Neural-network predictions for possibly hypothetical materials (not first-principles results):

| Crystal | Symmetry | System | Method | Result |
|---|---|---|---|---|
| amorphous As33Sb28Ge5S24Te10 | - | - | an ML model of a learned potential | density 4.78 g/cm³ |
| Ge2Te3 | P-3 | Te migration by the interstitial mechanism, charge: 2, path: the easiest | ML-HSE06 on a learned potential's paths | migration barrier 0.46 eV |